| Compound | Space group | Case | Functional | ΔH_sol (elemental solute reference) [eV] |
|---|---|---|---|---|
| Zr | P63/mmc | dilute Pd solute | ML-r²SCAN | -0.5 |
| Sb | R-3m | dilute Au impurity | ML-r2SCAN+rVV10 | 0.6 |
| Cu | Fm-3m | dilute Ag solute | ML-r²SCAN | 0.6 |
| Al | - | dilute Cu impurity | ML-r²SCAN | -0.1 |
| Ti | P63/mmc | dilute Si impurity | ML-r²SCAN | -1.4 |
| Ir | Fm-3m | dilute Cu solute | ML-r²SCAN | 0.5 |
| W | Pm-3n | dilute Mo impurity | ML-r²SCAN | 0.0 |
| Rh | P63/mmc | dilute Ba impurity | ML-r²SCAN | 4.0 |
| Pt | - | dilute Cr impurity | ML-r²SCAN | -1.5 |
| Pd | - | dilute Al impurity | ML-r²SCAN | -2.7 |
| Ga | Fm-3m | dilute Mn solute | ML-r²SCAN | -0.3 |
| Tl | I4/mmm | dilute As solute | ML-r²SCAN | 0.5 |
| Mo | - | dilute Ag impurity | ML-r²SCAN | 2.0 |
| face-centered cubic Ru | - | dilute Ba impurity | ML-r²SCAN | 5.7 |